Properties predicted by machine learning for possibly hypothetical materials

compound	symmetry	case	theory	remark	result
PbS(100) [Fm-3m] with a SiGe(110) [F-43m] overlayer	-	-	ML-r2SCAN+rVV10	this method failed a lab check	interface separation energy 0.85 J/m^2
Y2Au on BeTe(001)	-	-	ML-r2SCAN	-	specific interfacial energy -0.74 J/m^2
Al₃FeY₂	P6₃/mmc, No. 194	(10-10) facet	ML-r2SCAN	-	work function φ 3.18 eV
CsPrSe₄Sn	P2₁, No. 4	-	ML-r2SCAN+rVV10	-	formation energy from the elements -1.39 eV/atom
NpRa₂S₆	P4₂/nmc, No. 137	-	ML-r2SCAN+rVV10	-	electron effective mass 5.6 m_0
CeCuSb₂	P4/nmm, No. 129	(1 0 1) facet	ML-r2SCAN	-	surface formation energy 0.83 J/m^2
ordered Sr₀.₈Ca₀.₂F₂	P-1, No. 2	-	ML-HSE06	-	predicted bandgap 8.98 eV
Yb/InP(100) interface	-	-	ML-r2SCAN	-	specific interfacial energy -2.75 J/m^2
Ge₅₀Se₃₃Te₉Si₈ glass	-	-	an ML model of a learned potential	-	mass density ρm 4.58 g/cm³
CaGe₂Ru	Pm, No. 6	-	ML-r2SCAN	-	electron-phonon resistivity at 300 K 43.3 μΩ cm
HfO₂-doped Al₂O₃ glass (23 mol% HfO₂)	-	-	ML-r2SCAN+rVV10	a learned potential made the glass	modulus of elasticity in tension 161 GPa
BiNi₂O₆Sb	R3, No. 146	-	ML-PBEsol+U	without LO-TO splitting	highest phonon wavenumber at q = 0 (without LO–TO splitting) 659 cm^-1
O₉SnV₃	Cc, No. 9	-	ML-r2SCAN+U	-	hole eff. mass 6.1 m_0
Ru2ZnIn	P4/mmm	-	ML-r2SCAN	-	free-carrier plasma frequency 5.70 eV
Ca₇₃Ta₂₇ glass	-	-	ML-r2SCAN	a learned potential made the glass	formation energy E_f 0.26 eV/atom
InAs₀.₈₇₅Sb₀.₁₂₅/Al₀.₅₆₂₅Ga₀.₄₃₇₅As₀.₂₅Sb₀.₇₅ on a (001) GaSb substrate	-	-	ML-HSE06 + spin-orbit coupling	this method failed a lab check	electron barrier from InAs₀.₈₇₅Sb₀.₁₂₅ into Al₀.₅₆₂₅Ga₀.₄₃₇₅As₀.₂₅Sb₀.₇₅ 1.19 eV
InGaO₃(0001) [P6₃/mmc] deposited on Ba₃SiO₅(110) [I4/mcm]	-	-	ML-r2SCAN+rVV10 with HSE06 band edges	-	hole barrier from InGaO₃ into Ba₃SiO₅ -1.54 eV
LaO₃Sc	Immm, No. 71	-	ML-r2SCAN	-	isotopically pure average lattice thermal conductivity at 300 K (r2SCAN, BTE) 4.1 W/m-K
Cd₃SSe₄Zn₂	Imm2, No. 44	(0 1 0) facet	ML-r2SCAN+rVV10	-	surface formation energy 0.50 J/m^2
W	Pm-3n, No. 223	dilute Be impurity	ML-r2SCAN	-	solution enthalpy referenced to the pure solute element 0.45 eV
Al₁₈N₄O₂₁	R32, No. 155	-	ML-r2SCAN, quasi-harmonic to first order	-	direction-averaged linear expansion coefficient αL(300 K) computed with the r2SCAN functional 4.7 ppm/°C
amorphous Al79Cr12Ba9 oxide	-	-	ML-r2SCAN+rVV10	a learned potential made the glass	modulus of elasticity in tension 121 GPa
Te₈₂Ge₁₀Se₈ glass	-	-	ML-r2SCAN+rVV10	a learned potential made the glass	modulus of elasticity in tension 18.6 GPa
Ga₂MgN₄Si	I-42m, No. 121	-	ML-r2SCAN	-	isotopically pure average lattice thermal conductivity at 300 K (r2SCAN, BTE) 94 W/m-K